Estimates from a network trained on simulations for possibly hypothetical materials (not simulated directly):

compound	symmetry	system	functional	remark	result
CuPd(110) on a ZrC(110) (rock salt structure) substrate	-	-	ML-r²SCAN+rVV10	this method failed a lab check	work of separation 3.79 J/m2
Ca2N on AlN(000-1)	-	-	ML-r2SCAN meta-GGA	-	interfacial energy γ 1.26 J/m2
Ge(AsO₃)₂	P2₁/c, no. 14	-	ML-r²SCAN and r²SCAN+rVV10	-	high-frequency dielectric constant ε_∞ 3.40
RbNaZrBr₆	P3̄1c, no. 163	-	ML-r²SCAN+U	-	hole mass 11.9 m_e
amorphous Ge93Al7 oxide	-	-	ML-r2SCAN meta-GGA	a learned potential made the glass	formation energy per atom (ΔE_f) -2.16 eV per atom
CsP3O8	Pmmn	-	ML-HSE06 hybrid DFT	-	estimated VBM–CBM gap 7.11 eV
film of TaPt₂ on GaP(001)	-	-	ML-r²SCAN with HSE06 band edges	this method failed a lab check	Schottky barrier height for electrons 1.18 eV
Fe3N4	I4/mmm	(110) surface	ML-r2SCAN meta-GGA	-	O adsorption energy (r2SCAN) 0.92 eV
amorphous Si₁₄As₁₂Se₇₄	-	-	ML-HSE06 hybrid DFT	a learned potential made the glass	estimated E_g (without band tails) 2.45 eV
CaMg₂Bi₂(101̄1)/Ca₃VN₃(001)	-	-	ML-r²SCAN+rVV10	this method failed a lab check	work of separation 1.03 J/m2
In0.5625Al0.4375As0.125P0.875/Al0.625Ga0.375As on GaP(001)	-	-	ML-HSE06 + spin-orbit coupling	this method failed a lab check	conduction band offset E_c(second layer) − E_c(first layer) 0.11 eV
Fe₃CrO₆	R3, no. 146	-	ML-r²SCAN+U	-	modulus of elasticity in shear 98 GPa
SnPoTe₃	I4₁22, no. 98	absolute temperature 300 K	ML-r²SCAN+rVV10	-	lattice thermal conductivity κ_pure of isotopically pure material 0.81 W/(m K)
Al2Ge2O7	P21/c	(100) surface, from the bulk band edges	ML-r2SCAN meta-GGA	-	valence band maximum below the vacuum level 9.07 eV
AgPtRhO₄	Imma, no. 74	(1 1 0) facet, from the bulk band edges	ML-r2SCAN meta-GGA	-	valence band maximum below the vacuum level 5.18 eV
Ti4Ru5Si3	R3	-	ML-GGA-PBEsol	-	ρ(300 K) 105 micro-ohm cm
Al₀.₃₇₅Ga₀.₆₂₅P₀.₅Sb₀.₅/Al₀.₂₅Ga₀.₇₅As₀.₉₃₇₅P₀.₀₆₂₅, strained to In₀.₂₅Al₀.₇₅As (001)	-	-	ML-HSE06 + spin-orbit coupling	this method failed a lab check	conduction band offset E_c(second layer) − E_c(first layer) -0.26 eV
fergusonite-type SmTaO₄	-	-	ML-r2SCAN meta-GGA	-	electron band mass 1.39 m_e
amorphous Si73Mg18Ta9 oxynitride with 33% N	-	-	an ML model of a learned potential	-	mass density (ρ) 3.27 g/cm3
Ag(001) on a Si-terminated CoSi(111) (FeSi structure) substrate	-	-	ML-r²SCAN+rVV10	this method failed a lab check	work of separation 2.29 J/m2
Sr16Sn7TeO32	P2/m	-	ML-r2SCAN meta-GGA	-	total (electronic + ionic) dielectric constant 18.4
NiPSe₃	P4̄3m, no. 215	(P_Se + Se_P) defect complex, charge: 0	ML-r²SCAN+rVV10	-	formation energy of a close antisite pair 2.08 eV
ScTaO₄(110)/SrCaGe(001), lattice match 2	-	-	ML-r²SCAN+rVV10	this method failed a lab check	work of separation 1.26 J/m2
SnSi₃Te₄	R3m, no. 160	(112̄0) facet	ML-r²SCAN+rVV10	-	specific surface energy 0.38 J/m2